Output of a DFT surrogate for real and hypothetical materials (not first-principles results)

Q: What does ML-DFT (r2SCAN) give for the (02-21) surface of Ca2Pd3Pt in R-3m?
A: The workfunction is 3.57 eV.